Approximate values from a learned model for possibly hypothetical materials (not first-principles results):

Q: What does ML-r2SCAN give for a (100)-oriented inverse Heusler Fe₂CoGe surface?
A: The work function is 4.12 eV.